Machine-learning estimates, not calculations

Fe(110) on Ta-ended TaB2(0001) (aluminium diboride structure) was studied in ML-estimated r2SCAN+rVV10 (remark: this method has passed no lab check, and failed one on pairs that react), where its work of separation equals 5.12 J/m².

Ti2Se(110) on top of HfTe2(0001) was studied in ML-estimated r2SCAN+rVV10, where its work of separation equals 1.5 J/m².

Within ML-estimated r2SCAN+rVV10, BaMg2Sb2(10-11) on top of SrMg2Bi2(10-11) is found to have a work of separation of 0.99 J/m².

Within ML-estimated r2SCAN+rVV10, TaO2(110) on top of GaP(111)B (remark: this method failed a lab check: work of separation) is found to have a work of separation of 0.75 J/m².